Calculated results with some random noise added

HfO2, mobile interstitial K, q = +1, monoclinic
functional: approximate r2SCAN
migration barrier (along [0 1 0]): 2.51 eV

InGaZnO4 (space group P2/m), diffusing Mg interstitials, q = +2, ordered crystalline
functional: approximate r2SCAN
energy barrier for diffusion (excluding formation) (along [0 1 0]): 1.05 eV

CdTe (space group F-43m), interstitial Br atom carrying total charge +1, zinc-blende
functional: approximate r2SCAN
migration barrier (in all three dimensions): 0.48 eV

Cu2O (space group Pn-3m), interstitial gold diffusion, cuprite, charge +1
functional: approximate r2SCAN
remark: The lowest form's or the saddle's largest moves, in the smaller cell and then in HSE06, add up to over 0.8 Å, so HSE06's value is less sure
migration barrier (in all three dimensions): 0.61 eV

LiTaO3, +4 state of Si interstitial, rhombohedral
functional: approximate r2SCAN
long-range migration barrier (in all three dimensions): 2.41 eV

BN, 0 state of diffusing Ag interstitials, hexagonal, unpaired electrons: 1
functional: approximate r2SCAN
long-range migration barrier (within the (0 0 1) plane): 0.15 eV

Ga2O3, Ag_int in charge state +1, β-phase
functional: approximate r2SCAN
migration barrier (along [0 1 0]): 0.15 eV

Rh (space group Fm-3m), vacancy-mediated Co_Rh (V_Rh partner), fcc
functional: approximate r2SCAN
migration energy (in all three dimensions): 1.75 eV

In2O3, interstitial Sn atom in charge state +4, bixbyite
functional: approximate r2SCAN
remark: In r2SCAN a form with the displaced host atom further from the guest, or the host further rearranged, lies up to 0.9 eV below the lowest compact form; The r2SCAN search in 320 sites also met a path whose top is at only about 1.4 eV; The lowest form's or the saddle's largest moves, in the smaller cell and then in HSE06, add up to over 0.8 Å, so HSE06's value is less sure
long-range migration barrier (in all three dimensions): 1.71 eV

zinc-blende ZnTe, Mn interstitial in charge state +2, unpaired electrons: 5
functional: approximate HSE06
migration enthalpy (in all three dimensions): 0.43 eV

fcc Ni, W on the Ni site paired with a Ni vacancy
functional: approximate r2SCAN
migration enthalpy (in all three dimensions): 1.4 eV

CaF2 (space group Fm-3m), P interstitial with charge +5, fluorite-type
functional: approximate r2SCAN
remark: 7 of the search's elastic bands or relaxations gave no result, which could hide a lower path; In r2SCAN a form with the displaced host atom further from the guest, or the host further rearranged, lies up to 0.1 eV below the lowest compact form; In r2SCAN the search met a form with two or more host atoms on other elements' sites, 2.6 eV under the path's top
migration enthalpy (in all three dimensions): 2.86 eV

zinc-blende BAs, interstitially diffusing Ge in charge state 0
functional: approximate HSE06
activation energy for migration (in all three dimensions): 2.23 eV

BeO (space group P63mc), interstitial Cu diffusion, wurtzite, charge 0, unpaired electrons: 1
functional: approximate r2SCAN
rate-limiting migration barrier (within the (0 0 1) plane): 0.37 eV

TiSi2 (space group Fddd), Ga_Ti + V_Ti complex, C54
functional: approximate r2SCAN
migration energy (along [1 0 -1]): 3.68 eV